formula  method  remark  result
SrSnO3/Pb0.5Ca0.5SnO3 interface grown on SrTiO3(001)  an ML model of a dielectric-dependent hybrid with spin–orbit coupling  this method failed a lab check  band offset CBM(Ca0.5Pb0.5SnO3) − CBM(SrSnO3) 0.4 eV
La0.5Y0.5Al0.5Ga0.5O3/PbTiO3 interface grown on NdGaO3(001)  an ML model of a dielectric-dependent hybrid with spin–orbit coupling  this method failed a lab check  band offset CBM(PbTiO3) − CBM(La0.5Y0.5Al0.5Ga0.5O3) -3.1 eV
β-Al0.25Ga1.75O3/β-Ga2O3 on β-Al1.5In0.25Sc0.25O3(010)  an ML model of a dielectric-dependent hybrid with spin–orbit coupling  this method failed a lab check  band offset CBM(β-Ga2O3) − CBM(β-Al0.25Ga1.75O3) -0.3 eV
Pb0.5Ba0.5TiO3/CaZrO3 interface grown on LaScO3(001)  an ML model of a dielectric-dependent hybrid with spin–orbit coupling  this method failed a lab check  band offset CBM(CaZrO3) − CBM(Ba0.5Pb0.5TiO3) 2.3 eV
NaTaO3/SrTiO3 interface grown on Ba0.5Pb0.5Zr0.5Sn0.5O3(001)  an ML model of a dielectric-dependent hybrid with spin–orbit coupling  this method failed a lab check  band offset CBM(SrTiO3) − CBM(NaTaO3) -0.3 eV
KNbO3/PbTi0.5Sn0.5O3 interface grown on KTa0.5Nb0.5O3(001)  an ML model of a dielectric-dependent hybrid with spin–orbit coupling  this method failed a lab check  band offset CBM(PbSn0.5Ti0.5O3) − CBM(KNbO3) 1.0 eV
β-Ga1.5In0.5O3/β-Al1.5In0.25Ga0.25O3 interface grown on β-Ga2O3(001)  an ML model of a dielectric-dependent hybrid with spin–orbit coupling  this method failed a lab check  band offset CBM(β-Al1.5In0.25Ga0.25O3) − CBM(β-In0.5Ga1.5O3) 1.2 eV
Pb0.5Ca0.5TiO3/AgSb0.25Ta0.75O3 interface grown on KNbO3(001)  an ML model of a dielectric-dependent hybrid with spin–orbit coupling  this method failed a lab check  band offset CBM(AgTa0.75Sb0.25O3) − CBM(Ca0.5Pb0.5TiO3) 0.1 eV